About these data: all values are estimated by a machine-learned model of the named method and are neither calculated nor measured. Some random noise has been added.

Note that the surrogate r2SCAN best-site segregation energy for Be on a host lattice site at the YSi (CrB type)/SiGe(110) interface (remark: an idealized interface) is -0.8 eV.
Using surrogate HSE06, we find that the pair stabilization energy (energy saved by combining two neutral defects into a neutral complex) for α-Al2O3 containing substitutional Cd on the Al site and a single Al vacancy as nearest neighbours is -0.4 eV.
Estimated pair dissociation energy (energy needed to split the neutral pair into isolated neutral defects) for the 1NN complex of Sr occupying one Si site with C at an interstitial site in SiGe (F-43m) (surrogate HSE06): 1.4 eV.
The surrogate HSE06 value of the binding energy (separated minus paired, all defects neutral) for N at a site normally held by As as a nearest neighbour of an extra Zr atom between lattice sites in In0.5Ga0.5As, with In and Ga in alternate (001) planes (the real alloy is mostly random) is 1.33 eV.
For the Pt3Ga/Si(001) heterointerface hosting an interstitial Al atom (remark: an idealized interface), the surrogate r2SCAN segregation energy (energy change on moving the dopant from inside the semiconductor to its most stable interface site) is -3.5 eV.
For the defect in germanium made by adding an extra Ru atom between lattice sites to a vacancy whose nearest neighbours include two Sb, the interstitial binding energy (relative to the existing neutral cluster and a distant neutral interstitial, positive if bound) expected from surrogate HSE06 is 2.3 eV.
[surrogate HSE06] The pairing energy (isolated neutral defects minus neutral pair, positive if bound) for substitutional Sb on the Zn site as a nearest neighbour of Sb substituting for O in wurtzite ZnO is about 2.02 eV.
In the case of the 1NN complex of one Al atom in an interstitial position with Li substituting for Ce in fluorite CeO2, the defect binding energy (pair and separate parts all uncharged, positive means bound) from surrogate HSE06 is 5.39 eV.
If surrogate HSE06 is used for one La atom in place of a host Ga atom and interstitial Ag on neighbouring sites in Ga2O3, the resulting defect binding energy (pair and separate parts all uncharged, positive means bound) is 0.4 eV.
